Rough figures, taken from calculations and perturbed at random.

Applied to a boron-on-nitrogen antisite defect adjacent to a silicon substitutional on boron in h-boron nitride (P6_3/mmc), approximate DFT-r2SCAN gives the transition level above valence band (+1/0) as about 1.99 eV.
Using approximate DFT-r2SCAN, we find that the migration barrier (within the (1 0 0) plane) for Br migration by the interstitial mechanism in YF3 (Pnma, orthorhombic, charge -1) is about 0.94 eV.
For vacancy-mediated germanium diffusion on the rhodium sublattice in rhodium metal (Rh), approximate DFT-r2SCAN gives the vacancy formation energy as 2.39 eV.
Using approximate DFT-HSE06, we find that the transition level below conduction band (0/-1) for an oxygen substitutional on selenium adjacent to a rhenium substitutional on tungsten in 2H-tungsten diselenide is about 0.6 eV.
Approximate DFT-r2SCAN migration barrier (in all three dimensions) for vacancy-mediated aluminum diffusion on the platinum sublattice in platinum (Pt): about 1.09 eV.
Checked the approximate DFT-r2SCAN lowest energy found relative to the nearest pair (charge -1, 3.64 Å apart) for a carbon substitutional on oxygen adjacent to a hafnium substitutional on gallium in β-gallium(III) oxide and got about -0.28 eV.
For the hole barrier from the lower sheet into the upper for HfSeS on ZrS2 (remark: this method failed a lab check: barrier for holes), the approximate r²SCAN+rVV10 with HSE06 band edges value is -0.58 eV.
Note on a magnesium substitutional on silicon adjacent to an oxygen substitutional on carbon in 4H-silicon carbide: binding energy (positive if they attract) (between neutral defects) with approximate DFT-HSE06 is 6.23 eV.
For Ga on Zn's site next to Zn on Ga's site in InGaZnO4 (P2/m, an ordered alloy), we find the approximate DFT-HSE06 binding energy (positive if they attract) (Ga_Zn(+1) + Zn_Ga(0) → Ga_Zn–Zn_Ga(+1)) to be about 0.2 eV.
The approximate DFT-r2SCAN prediction for the segregation energy (from the interior of Si0.5Ge0.5) of Cu in an interfacial interstitial site of the Si0.5Ge0.5/Si(111) heterostructure (0.65×10¹⁴ per cm²) (remark: another sort of site lies lower; the alloy is an ordered stand-in) is about -0.20 eV.
The approximate DFT-r2SCAN data give the transition level above valence band (-3/-4) for a silicon substitutional on germanium adjacent to a missing germanium atom in rutile germania (P4_2/mnm) (remark: Si_Ge–v_Ge(-4) may not be converged; Si_Ge–v_Ge can rearrange into a lower defect) as about 1.12 eV.
As for Be in place of Ga or In at the interface of In0.5Ga0.5P on GaAs(001) (1.56×10¹⁴ per cm²), the partition energy (inside In0.5Ga0.5P less inside GaAs) with approximate DFT-HSE06 comes out at 0.28 eV.
The entry for C migration by the interstitial mechanism in BeO (P63mc, wurtzite, charge -2) records the approximate DFT-HSE06 migration barrier (in all three dimensions) as 1.46 eV.
In the approximate r²SCAN+rVV10 with HSE06 band edges description of monoclinic Pt6Si5(001)/trigonal La2O2Se(0001) (remark: this method failed a lab check: a barrier's change between two metals on one substrate), the electron barrier is about 0.7 eV.
Next is the amorphous Ti0.50(Si,Ge)0.50 contact to Si0.5Ge0.5 with Si replaced by As at film site 6 (neighbouring atoms 2 Ti, 2 Ge and 1 Si, wide sample 6), where approximate r²SCAN (VASP, relaxed) puts the segregation energy from the bulk at about -1.37 eV.
